Estimated by a model fitted to DFT

## TiO2 (P42/mnm), phosphorus hopping via vacancies, rutile, on O's site, paired with a vacancy of O, charge +1
ML-predicted HSE06 results
migration barrier: 1.75 eV

## silicon, interstitial C directly beside the P_Si substitutional defect
ML-HSE06 results
binding energy (positive if they attract) (P_Si(+1) + C_i(-1) + e⁻ → P_Si–C_i(-1)): 1.11 eV

## alpha-quartz GeO2 (P3121), nearest-neighbor pair of substitutional Sb on the Ge sublattice and a Ga atom occupying an O site
ML-predicted HSE06 results
binding energy for all-neutral constituents: 2.93 eV

## monoclinic ZrO2, Ba replacing a Zr atom paired with Ta in place of one Zr atom
ML-predicted HSE06 results
remark: shallow levels aren't counted
position of the -1/-2 level above the VBM: 4.94 eV

## wurtzite GaN, Hf on the Ga sublattice next to one Al atom in place of a host Ga atom
surrogate HSE06 results
energy lowering upon pairing, Al_Ga(0) + Hf_Ga(+1) → Al_Ga–Hf_Ga(+1): 0.02 eV

## polar orthorhombic HfO2, nitrogen atom occupying an oxygen site paired with an extra, interstitial cobalt atom
surrogate HSE06 results
remark: shallow levels aren't counted
transition level for +7/+6 relative to the VBM: 0.33 eV

## β-Ga2O3 (C2/m), nearest-neighbor pair of a Ni atom at an interstitial site and a Be atom occupying a Ga site
estimated HSE06 results
remark: shallow levels aren't counted
transition level above valence band (+1/0): 3.16 eV

## Ge, interstitial vanadium adjacent to interstitial beryllium
ML-predicted DFT-HSE06 results
E$_b$ for neutral defects (> 0 is attractive): 1.11 eV